| formula | symmetry | system | method | result |
|---|---|---|---|---|
| CdAl2S4 | Pmm2 | temperature: 300 | ML-r2SCAN+rVV10 | mean κ_lat at 300 K with no phonon–isotope scattering (r2SCAN phonon BTE) 8.7 W/mK |
| Fr₂SnO₃ | Cmcm | - | ML-DFT-r2SCAN | mean κ_lat at 300 K with no phonon–isotope scattering (r2SCAN phonon BTE) 1.22 W/mK |
| Sr₂Bi₂Se₂Te₃ | C2/m | - | ML-r2SCAN+rVV10 | mean κ_lat at 300 K with no phonon–isotope scattering (r2SCAN phonon BTE) 1.43 W/mK |
| C2H6N8O3Pb | P21/c | at 300 K | ML-DFT-r2SCAN | k_L (no isotope scattering) 1.00 W/mK |
| Tl₂MnSnTe₄ | I-42m | temperature: 300 | ML-DFT-r2SCAN | mean κ_lat at 300 K with no phonon–isotope scattering (r2SCAN phonon BTE) 0.37 W/mK |
| LaBiO₂Se | Amm2 | at 300 K | ML-DFT-r2SCAN | k_L (no isotope scattering) 3.19 W/mK |
| Li₇TaO₆ | R3 | at 300 K | ML-r2SCAN+U | k_L (no isotope scattering) 3.8 W/mK |
| CaPdF₆ | Imm2 | at 300 K | ML-DFT-r2SCAN | k_L (no isotope scattering) 1.26 W/mK |
| La3(SeO6)(BO3) | P63 | at 300 K | ML-DFT-r2SCAN | k_L (no isotope scattering) 2.49 W/mK |
| barium difluoride | Fm-3m | at 300 K | ML-DFT-r2SCAN | k_L (no isotope scattering) 7.8 W/mK |
| Cs2TaNbO6 | P1 | temperature: 300 | ML-DFT-r2SCAN | mean κ_lat at 300 K with no phonon–isotope scattering (r2SCAN phonon BTE) 1.46 W/mK |
| ZnGeTeO₆ | P321 | temperature: 300 | ML-DFT-r2SCAN | mean κ_lat at 300 K with no phonon–isotope scattering (r2SCAN phonon BTE) 7.0 W/mK |
| Rb₄SnSi₇As₁₂ | C2/c | temperature: 300 | ML-DFT-r2SCAN | mean κ_lat at 300 K with no phonon–isotope scattering (r2SCAN phonon BTE) 0.84 W/mK |
| CsSi₃P₃ | Pbam | - | ML-DFT-r2SCAN | mean κ_lat at 300 K with no phonon–isotope scattering (r2SCAN phonon BTE) 3.5 W/mK |
| FeAg8Ru3O13 | Cm | temperature: 300 | ML-DFT-r2SCAN | mean κ_lat at 300 K with no phonon–isotope scattering (r2SCAN phonon BTE) 1.51 W/mK |
| Ra₄GeP₄ | P-43n | - | ML-r2SCAN+rVV10 | mean κ_lat at 300 K with no phonon–isotope scattering (r2SCAN phonon BTE) 1.73 W/mK |